# Neural-network predictions for known or invented materials (not calculations)

When a neutral Cd vacancy (VCd) in cubic CdY₂Se₄ (space group Fd-3m) (Cd-rich) is calculated with ML-r2SCAN+rVV10, the formation energy is 3.69 eV.
We ran ML-DFT-r2SCAN on a neutral La vacancy (VLa) in rhombohedral Ir₃Bi₄La₃C₂ (space group R3m) (La-rich) and found that its formation energy is 3.97 eV.
We ran ML-DFT-r2SCAN on a neutral Pt vacancy (VPt) in orthorhombic PtYLa₂ (space group Pnma) (Pt-rich) and found that its formation energy is 3.42 eV.
When a Ru₂B₃/AlGaAs₂(110) Schottky junction is calculated with ML-r2SCAN with HSE06 band edges (remark: this method failed a lab check), the Schottky barrier Φ_n is 0.70 eV.
We ran ML-r2SCAN+rVV10 on monoclinic Sr₄Te₃S (space group P2/c) and found that its hole effective mass m_p* is 0.68 m_e.
When Dy5Np10Se8SO8 (space group P-1) is calculated with ML-r2SCAN+rVV10, the modulus of rigidity is 45.9 GPa.
When cubic NiEu₃Ca (space group Pm-3m) is calculated with ML-DFT-r2SCAN, the Drude plasma frequency is 1.94 eV.
We ran ML-r2SCAN+rVV10 on the orthorhombic KO(010)/tetragonal Zr₃Te(100) interface (remark: this method failed a lab check) and found that its work of separation W_sep is 2.59 J m⁻².